Predictions of a model fitted to DFT for known or invented materials:

| crystal | space group | method | remark | highest phonon wavenumber at q = 0 (without LO–TO splitting) [cm-1] |
|---|---|---|---|---|
| Cs2SnTe2Se | C2/m | ML-r2SCAN+rVV10 | without LO-TO splitting | 237 |
| Ba2ScAlS5 | Cmc21 | ML-r2SCAN+rVV10 | without LO-TO splitting | 501 |
| CaLa4TiSn5Bi | P-3m1 | ML-r2SCAN+rVV10 | without LO-TO splitting | 206 |
| La3AlO6 | R-3 | ML-hybrid DFT (HSE06) | without LO-TO splitting | 639 |
| H22C17S2Br2N4O7 | #2 | ML-r2SCAN+U | without LO-TO splitting | 3435 |
| IrLa3Sb | #62 | ML-DFT (r2SCAN) | without LO-TO splitting | 155 |
| PtCoS2 | #2 | ML-DFT (r2SCAN) | without LO-TO splitting | 426 |
| YSr2F7 | #194 | ML-DFT (r2SCAN) | without LO-TO splitting | 475 |
| copper tantalum telluride | #42 | ML-DFT (r2SCAN) | without LO-TO splitting | 227 |
| InMgAgTe3 | #8 | ML-HSEsol | without LO-TO splitting | 262 |
| ZnCu2O4 | #141 | ML-DFT (r2SCAN) | without LO-TO splitting | 674 |
| Ga2Mg3S6 | #146 | ML-r2SCAN+rVV10 | without LO-TO splitting | 413 |
| PrAgO2 | #122 | ML-DFT (r2SCAN) | without LO-TO splitting | 513 |
| Ga3Cs | #119 | ML-DFT (r2SCAN) | without LO-TO splitting | 261 |
| CrBeTe | #52 | ML-r2SCAN+rVV10 | without LO-TO splitting | 563 |
| La2GaN3 | #8 | ML-DFT (r2SCAN) | without LO-TO splitting | 641 |
| Li3K2Ge5H5 | #1 | ML-r2SCAN+rVV10 | without LO-TO splitting | 2017 |
| MnRu2P | #225 | ML-DFT (r2SCAN) | without LO-TO splitting | 311 |
| BaY2In3Te4AsSe3 | P21/c | ML-r2SCAN+rVV10 | without LO-TO splitting | 239 |
| InAgB4SeO11 | P21 | ML-DFT (r2SCAN) | without LO-TO splitting | 1444 |
| KBaBi2O6 | I4mm | ML-DFT (r2SCAN) | without LO-TO splitting | 572 |
| TiSc2O5 | #12 | ML-r2SCAN+U | without LO-TO splitting | 802 |
| HfInAg3O5 | #9 | ML-DFT (r2SCAN) | without LO-TO splitting | 681 |
| La2Nb2O5Se2 | I4/mmm | ML-DFT (r2SCAN) | without LO-TO splitting | 779 |